Crystal, Symmetry, System, Theory, Remark, Result
Ir(111) [Fm-3m]/Sc₂S₃(001) [Fddd] contact, -, -, ML-r²SCAN+rVV10 with HSE06 band edges, this method failed a lab check, n-type barrier height 0.3 eV
AlTi₃C₄, Pm-3m, -, ML-r2SCAN, without LO-TO splitting, maximum zone-center phonon frequency (no LO-TO splitting) 635 cm-1
P63/mmc TaS2(0001) on R-3m PtCoO2(01-12), -, -, ML-r²SCAN+rVV10, this method failed a lab check, work of separation (WoS) 0.9 J/m^2
InGaTe3, Cc, Te on In's site, ML-DD-RSH-CAM, further charges may be stable, ε(0/-) − Ev 0.5 eV
Hf2Ni5AuB, I4mm, -, "ML-r²SCAN, quasi-harmonic to first order", -, mean linear thermal expansion coefficient at room temperature from r2SCAN 10 ppm/°C
CuPd₂Mg, I4/mmm, -, ML-r2SCAN, -, predicted Eg 0.0 eV
RbSbS₂O₈, P-3, -, ML-rev-vdW-DF2, -, predicted Eg 3.9 eV
Ag, -, dilute Pd impurity, ML-r2SCAN, -, enthalpy of solution from the pure element -0.2 eV
a-As₁₀Si₁₈Se₇₂, -, -, ML-HSE06, a learned potential made the glass, predicted gap without tail states 2.6 eV
As₈S₉, P2/c, Sn-for-As substitution (Sn_As), "an ML model of the study of a defect (r²SCAN+rVV10, against HSE06's band edges)", further charges may be stable, "defect formation energy for a midgap Fermi level, minimized over the allowed atomic chemical potentials 1.1 eV"
W₂Ti₉CO₂₆, P2₁/c, temperature: 300, ML-r²SCAN+rVV10, -, direction-averaged phonon thermal conductivity of the isotopically pure crystal at room temperature from the Boltzmann transport equation with r2SCAN 2.6 W/(m·K)
PdPtNO7, P4mm, -, ML-r²SCAN+rVV10, -, predicted Eg 0.0 eV